None of the values below was calculated or measured; each is a machine-learned estimate of what the named method would yield. Some random noise has been added.

We report the surrogate r²SCAN dopant segregation energy (positive if the dopant prefers the semiconductor interior to every interface site) for the Sb-on-Ge substitution at the plane of contact between Lu5Si3 and Ge(001) (remark: an idealized interface) as -1.1 eV.
Surrogate r²SCAN | a substitutional Ga atom at the Eu (bcc)/SiGe(001) interface (remark: an idealized interface) | segregation energy | -1.7 eV
Based on surrogate r²SCAN, the minimum segregation energy (interface minus semiconductor interior, at the most favourable site) for the YZn3/Si(110) interface with one Ga atom in place of a host Si atom (remark: an idealized interface) is estimated at -0.7 eV.
What does surrogate r²SCAN give for the interfacial segregation energy of the Nb interstitial at the interface of Tl on Si(001) (remark: an idealized interface)? about -0.7 eV.
Our surrogate r²SCAN estimate of the segregation energy per dopant atom for S at a site normally held by Si at the buried interface of ScSi (CrB type)-covered Si(111) (remark: an idealized interface) is -2.87 eV.
Surrogate r²SCAN predicts the interface segregation energy (referenced to the dopant inside the semiconductor, negative if the best interface site attracts it) for the V3Ir/Si(001) heterointerface hosting the Te_Si substitutional defect (remark: an idealized interface) to be -2.5 eV.
Entry for one C atom in place of a host Si atom at the interface of Si(110) with an overlayer of NiP3 (relaxed from COD 1526484) (remark: an idealized interface): surrogate r²SCAN segregation energy (dopant energy at the best interface site minus that inside the semiconductor) = 0.2 eV.
According to surrogate r²SCAN, the interfacial segregation energy (energy at the preferred interface site, taking the semiconductor interior as zero) for C on a host lattice site at the interface between Cu (fcc) and Ge(110) (remark: an idealized interface) equals -0.4 eV.
For a system consisting of the Pt_i defect at an interface site in the Ni3Ge/Ge(111) stack (remark: an idealized interface), the surrogate r²SCAN interfacial segregation energy (energy at the preferred interface site, taking the semiconductor interior as zero) is about -1.18 eV.
Next is a substitutional N atom located at the Ge(001)/Al boundary (remark: an idealized interface), where surrogate r²SCAN puts the segregation energy at about -3.25 eV.
The surrogate r²SCAN result for the segregation energy (minimum dopant energy over interface sites minus its energy within the semiconductor) of NiSi2 on SiGe(110) with an interstitial Fe atom at the interface (remark: an idealized interface) is about -1.9 eV.
The value we adopt for the surrogate r²SCAN dopant segregation energy (positive if the dopant prefers the semiconductor interior to every interface site) of an interstitial F atom located at the Si(111)/Al boundary (remark: an idealized interface) is about -2.1 eV.
With surrogate r²SCAN, the segregation energy (negative when the best interface site is more stable than a site inside the semiconductor) for amorphous La2O3 on Ge(001) with substitutional Mg on the Ge site at the interface (remark: an idealized interface; a learned potential made the glass) is -2.9 eV.
The value we adopt for the surrogate r²SCAN segregation energy of substitutional C on the Si site at the interface between LaSi2 and SiGe(001) (remark: an idealized interface) is -1.6 eV.
In surrogate r²SCAN, the minimum segregation energy (interface minus semiconductor interior, at the most favourable site) associated with Nb (bcc) on Si(001) with a single Mo interstitial at the interface (remark: an idealized interface) is -2.2 eV.
The surrogate r²SCAN result for the interfacial dopant segregation energy of substitutional Zn on the Si site at the interface of Zr2Cu (relaxed from COD 1524981) on Si(111) (remark: an idealized interface) is about -1.9 eV.
